Q: What does ML-HSE06 give for bromine on the sulfur site in InPS$_4$ (space group No. 82) (remark: further charges may be stable)?
A: The transition level ε(1+/0) measured down from the CBM is 1.61 eV.

Task: estimate the ML-r2SCAN with HSE06 band edges result for phosphorus on the silicon site in Cu$_2$ZnSiTe$_2$S$_2$ (space group No. 5) (remark: further charges may be stable).
Answer: transition level ε(1+/0) measured down from the CBM 0.84 eV

Q: What does ML-HSE06 give for antisite cadmium on the tellurium sublattice in CdBeTe$_2$ (space group No. 33) (remark: further charges may be stable)?
A: The transition level ε(1+/0) measured down from the CBM is 1.52 eV.

Q: What does ML-r2SCAN with HSE06 band edges give for phosphorus on the sulfur site in AgBiSF$_2$ (space group No. 63) (remark: further charges may be stable)?
A: The transition level ε(1+/0) measured down from the CBM is 2.38 eV.

Task: estimate the ML-r2SCAN with HSE06 band edges result for hydrogen in an interstitial position in Sc$_2$Se$_3$ (space group No. 70) (remark: further charges may be stable).
Answer: transition level ε(1+/0) measured down from the CBM 0.07 eV

Q: What does ML-r2SCAN+rVV10 with HSE06 band edges give for antisite calcium on the tellurium sublattice in CaSn$_2$Te$_3$ (space group No. 71) (remark: further charges may be stable)?
A: The transition level ε(1+/0) measured down from the CBM is 0.36 eV.

Task: estimate the ML-DD-RSH-CAM result for La on Ca's site in CaMn2O2 (space group I41/amd) (remark: further charges may be stable).
Answer: transition level ε(1+/0) measured down from the CBM 0.26 eV

Q: What does ML-DD-RSH-CAM give for silicon on the boron site in CsNbB$_2$O$_6$ (space group No. 31) (remark: further charges may be stable)?
A: The transition level ε(1+/0) measured down from the CBM is 1.37 eV.

Q: What does ML-r2SCAN with HSE06 band edges give for a nitrogen vacancy in AlY$_3$N$_4$ (space group No. 215) (remark: further charges may be stable)?
A: The transition level ε(1+/0) measured down from the CBM is 0.08 eV.

Task: estimate the ML-HSE06 result for bromine on the selenium site in SrAsSe$_3$ (space group No. 14) (remark: further charges may be stable).
Answer: transition level ε(1+/0) measured down from the CBM 1.22 eV

Task: estimate the ML-HSE06 result for strontium on the potassium site in K$_5$AuP$_2$ (space group No. 194) (remark: further charges may be stable).
Answer: transition level ε(1+/0) measured down from the CBM 0.05 eV

Task: estimate the ML-r2SCAN+rVV10 with HSE06 band edges result for selenium on the phosphorus site in SrP$_3$ (space group No. 12) (remark: further charges may be stable).
Answer: transition level ε(1+/0) measured down from the CBM 0.29 eV